Machine-learning estimates, not calculations

Sr on Al's site next to interstitial N in wurtzite AlN [P63mc] was studied in ML-predicted HSE06, where its pair binding energy (Sr_Al⁰ + Nᵢ⁺¹ ⇌ (Sr_Al–Nᵢ)⁺¹, > 0 is attractive) equals 1.29 eV.
Within surrogate r2SCAN, Mn migration by the interstitial mechanism in ZrO2 [P21/c] (monoclinic, charge 0) is found to have a migration barrier of 2.51 eV.
A defect pair of substitutional Se on the O site and a native O interstitial (Se_O–Oᵢ) in m-hafnium dioxide was studied in ML-predicted HSE06, where its pair binding energy (Fermi level at the host's own trapped hole's level, > 0 is attractive) equals -0.08 eV.
Within ML-predicted HSE06, a defect pair of substitutional In on the C site and substitutional N on the C site (InC–NC) in 4H-carborundum (remark: shallow levels aren't counted) is found to have a (+2/+1) charge transition level above the VBM of 0.58 eV.
A defect pair of substitutional Ca on the Mo site and substitutional Zr on the Mo site (CaMo–ZrMo) in molybdenite (molybdenum(IV) sulfide) [P6₃/mmc, No. 194] was studied in ML-estimated HSE06, where its pair binding energy (Ca_Mo⁻¹ + Zr_Mo⁻² ⇌ (Ca_Mo–Zr_Mo)⁻³, > 0 is attractive) equals -0.43 eV.
Within surrogate r2SCAN, vacancy-assisted diffusion of substitutional Se on O sites in α-quartz silicon(IV) oxide [P3₂21, No. 154] (charge state -2) is found to have a migration barrier of 4.89 eV.
Within ML-predicted HSE06, a defect pair of substitutional Si on the O site and substitutional Ta on the Al site (SiO–TaAl) in sapphire (aluminium oxide) is found to have a pair binding energy (Si_O⁰ + Ta_Al⁺² ⇌ (Si_O–Ta_Al)⁺², > 0 is attractive) of 1.21 eV.
Be diffusing interstitially in orthorhombic yttrium(III) fluoride [Pnma, No. 62] (charge state +2) was studied in ML-estimated r2SCAN, where its migration barrier equals 1 eV.
A defect pair of substitutional La on the In site and a Co interstitial defect (La_In–Coᵢ) in bixbyite indium sesquioxide was studied in ML-estimated HSE06 (remark: shallow levels aren't counted), where its (+2/+1) charge transition level above the VBM equals 1.95 eV.
A defect pair of a F interstitial defect and a Ni interstitial defect (Fᵢ–Niᵢ) in Si (elemental silicon) was studied in ML-estimated HSE06, where its pair binding energy (E_F at midgap, > 0 is attractive) equals 0.21 eV.
Within surrogate HSE06, a defect pair of substitutional K on the Ga site and substitutional Sc on the Ga site (KGa–ScGa) in GaN (gallium mononitride) is found to have a pair binding energy (K_Ga⁻² + Sc_Ga⁰ ⇌ (K_Ga–Sc_Ga)⁻², > 0 is attractive) of 0.05 eV.
A defect pair of substitutional Ga on the Al site and substitutional Si on the Al site (GaAl–SiAl) in rhombohedral lanthanum aluminum oxide [R3̄c, No. 167] was studied in estimated HSE06 (remark: shallow levels aren't counted), where its (+2/+1) charge transition level below the CBM equals 5.28 eV.
Sn diffusing interstitially in ZnSe (zinc monoselenide) (charge state +1) was studied in surrogate r2SCAN, where its migration barrier equals 0.74 eV.
A defect pair of substitutional Ag on the B site and substitutional Si on the B site (AgB–SiB) in h-boron nitride [P6₃/mmc, No. 194] was studied in ML-HSE06, where its pair binding energy (Ag_B⁻² + Si_B⁺¹ ⇌ (Ag_B–Si_B)⁻¹, > 0 is attractive) equals 2.22 eV.
A defect pair of substitutional C on the O site and a Cl interstitial defect (C_O–Clᵢ) in rutile (titanium(IV) oxide) was studied in ML-estimated HSE06, where its pair binding energy (C_O⁺¹ + Clᵢ⁰ ⇌ (C_O–Clᵢ)⁺¹, > 0 is attractive) equals 0.92 eV.
Within surrogate HSE06, a defect pair of substitutional Li on the Ge site and substitutional Sn on the Ge site (LiGe–SnGe) in argutite (germanium oxide) is found to have a pair binding energy (Li_Ge⁻¹ + Sn_Ge⁰ ⇌ (Li_Ge–Sn_Ge)⁻¹, > 0 is attractive) of 0.22 eV.
Within ML-estimated HSE06, Li on Al's site next to interstitial H in zinc-blende AlAs [F-43m] (remark: shallow levels aren't counted) is found to have a (+1/0) charge transition level above the VBM of 0.03 eV.
A defect pair of substitutional Al on the Cd site and a Fe interstitial defect (Al_Cd–Feᵢ) in CdTe (cadmium(II) telluride) was studied in estimated HSE06, where its pair binding energy (neutral defects, > 0 is attractive) equals 0.11 eV.
Within surrogate HSE06, Cr diffusing interstitially in tetragonal tin(II) oxide [P4/nmm, No. 129] (charge state 0) is found to have a migration barrier of 0.88 eV.
A defect pair of substitutional P on the Zn site and an In-site vacancy (PZn–VIn) in InGaZnO₄ (indium gallium zinc oxide) [P2/m, No. 10] (an ordered alloy) was studied in surrogate HSE06 (remark: shallow levels aren't counted), where its (+2/+1) charge transition level above the VBM equals 0.34 eV.
As on Y's site next to interstitial N in cubic Y2O3 [Ia-3] was studied in ML-predicted HSE06 (remark: shallow levels aren't counted), where its (+4/+3) charge transition level above the VBM equals 0.9 eV.